# Machine-learning estimates for known or invented materials (not first-principles results)

Ta3Hf gate on amorphous Al2O3, interfacial oxygen 7 nm⁻² | ML-r2SCAN (remark: a learned potential made the glass; this method failed a lab check) | effective workfunction Φ_eff: 3.8 eV
Sb3Sc gate on amorphous HfO2, interfacial oxygen 7 nm⁻² | ML-r2SCAN (remark: a learned potential made the glass; this method failed a lab check) | effective workfunction Φ_eff: 4.4 eV
BaOs gate on amorphous Al2O3 | ML-r2SCAN (remark: a learned potential made the glass; this method failed a lab check) | effective workfunction Φ_eff: 3.3 eV
largely disordered Tl gate on amorphous HfO2, interfacial oxygen 2 nm⁻² | ML-r2SCAN (remark: a learned potential made the glass; this method failed a lab check) | effective workfunction Φ_eff: 4.7 eV
crystalline W3HfC4 on amorphous HfO2 | ML-r2SCAN (remark: a learned potential made the glass; this method failed a lab check) | effective workfunction Φ_eff: 4.0 eV
WSn on amorphous Al2O3 | ML-r2SCAN (remark: a learned potential made the glass; this method failed a lab check) | effective workfunction Φ_eff: 4.5 eV
Mg3Cr gate on amorphous ZrO2 | ML-r2SCAN (remark: a learned potential made the glass; this method failed a lab check) | effective workfunction Φ_eff: 3.5 eV
largely disordered BaZr gate on amorphous ZrO2 | ML-r2SCAN (remark: a learned potential made the glass; this method failed a lab check) | effective workfunction Φ_eff: 3.5 eV
crystalline ZrN on amorphous HfSiO4 with 2 O/nm² between them | ML-r2SCAN (remark: a learned potential made the glass; this method failed a lab check) | effective workfunction Φ_eff: 4.2 eV
BeHf gate on amorphous SiO2 | ML-r2SCAN (remark: a learned potential made the glass; this method failed a lab check) | effective workfunction Φ_eff: 3.7 eV
crystalline Ni3Al gate on amorphous HfSiO4, interfacial oxygen 7 nm⁻² | ML-r2SCAN (remark: a learned potential made the glass; this method failed a lab check) | effective workfunction Φ_eff: 5.5 eV
CdSi gate on amorphous Al2O3 | ML-r2SCAN (remark: a learned potential made the glass; this method failed a lab check) | effective workfunction Φ_eff: 4.0 eV
Sn3Y gate on amorphous HfSiO4 | ML-r2SCAN (remark: a learned potential made the glass; this method failed a lab check) | effective workfunction Φ_eff: 4.0 eV
crystalline Al3Ti on amorphous Al2O3 with 4.5 O/nm² between them | ML-r2SCAN (remark: a learned potential made the glass; this method failed a lab check) | effective workfunction Φ_eff: 3.5 eV
TcIn gate on amorphous HfO2 | ML-r2SCAN (remark: a learned potential made the glass; this method failed a lab check) | effective workfunction Φ_eff: 4.0 eV
Mo3Pd on amorphous SiO2 | ML-r2SCAN (remark: a learned potential made the glass; this method failed a lab check) | effective workfunction Φ_eff: 4.2 eV